Predictions of a model fitted to DFT for possibly hypothetical materials (not calculations).

ML-r2SCAN with HSE06's shift run on amorphous HfO2–Lu2O3 (88.9 mol% HfO2, 11.1 mol% Lu2O3) (remark: a learned potential made the glass; this method failed a lab check) finished: estimated Tauc band gap = 5.49 eV